amorphous Ga40As10Se50 / ML-r²SCAN+rVV10 (remark: a learned potential made the glass) / volumetric mass density: 4.83 g/cm³
glassy silicon lanthanum zirconium oxynitride (Si0.64La0.24Zr0.12O1.04N0.56) / ML-r²SCAN+rVV10 (remark: a learned potential made the glass) / volumetric mass density: 4.14 g/cm³
glassy Se0.53Mg0.41In0.06 / ML-r²SCAN+rVV10 (remark: a learned potential made the glass) / volumetric mass density: 4.00 g/cm³
glassy Te0.39La0.35Sc0.26Ox / ML-r²SCAN+rVV10 (remark: a learned potential made the glass) / volumetric mass density: 5.42 g/cm³
melt-quenched amorphous Ta0.36Ti0.23Cu0.21Hf0.2 / ML-r2SCAN (remark: a learned potential made the glass) / volumetric mass density: 11.97 g/cm³
amorphous Ga20Ge20Se60 / ML-r²SCAN+rVV10 (remark: a learned potential made the glass) / volumetric mass density: 4.59 g/cm³
glassy YLaAlOx (Y:La:Al = 41:32:27) / ML-r²SCAN+rVV10 (remark: a learned potential made the glass) / volumetric mass density: 5.12 g/cm³
melt-quenched amorphous tungsten-nickel (70 at.% W and 30 at.% Ni) / ML-r2SCAN (remark: a learned potential made the glass) / volumetric mass density: 16.51 g/cm³
glassy W0.56Al0.23Ti0.21Ox / ML-r²SCAN+rVV10 (remark: a learned potential made the glass) / volumetric mass density: 4.83 g/cm³
glassy Lu0.55Zr0.45Ox / ML-r²SCAN+rVV10 (remark: a learned potential made the glass) / volumetric mass density: 7.53 g/cm³
glassy lanthanum zirconium oxynitride (La0.66Zr0.34O0.767N0.602) / ML-r²SCAN+rVV10 (remark: a learned potential made the glass) / volumetric mass density: 5.92 g/cm³
glassy HfTiOx (Hf:Ti = 69:31) / ML-r²SCAN+rVV10 (remark: a learned potential made the glass) / volumetric mass density: 7.92 g/cm³